Crystal, Symmetry, Method, Effective mass of electrons [m0]
C8H5IO3, P2_1/c, ML-r2SCAN+rVV10, 5
RbErBeTe3, Cmcm, ML-r2SCAN+rVV10, 0.5
PbCsF5, Imma, ML-r2SCAN meta-GGA, 1.0
LaHSiO3, P-62c, ML-r2SCAN meta-GGA, 5